Estimated by a model fitted to DFT

| formula | method | remark | work of separation [J/m^2] |
|---|---|---|---|
| cubic RuSi(100) with a tetragonal MoO2(001) overlayer | estimated r2SCAN+rVV10 | this method failed a lab check: work of separation | 2.61 |